# Surrogate-model predictions for real and hypothetical materials

[ML-r²SCAN] Sr5P2Sn (I4/mcm, tetragonal): Drude plasma energy ħΩ_p = 0.34 eV
[ML-r²SCAN] InTlAc2 (Fm-3m, cubic): Drude plasma energy ħΩ_p = 3.72 eV